{"compound": "a-Ta-La-Al-W (16 at.% La, 5 at.% Al and 4 at.% W, balance Ta)", "method": "ML-r²SCAN", "remark": "a learned potential made the glass", "density (d) [g cm⁻³]": 13.14}
{"compound": "non-crystalline Zn-Si-O (cation ratio Zn:Si = 82:18)", "method": "ML-r²SCAN+rVV10", "remark": "a learned potential made the glass", "density (d) [g cm⁻³]": 4.83}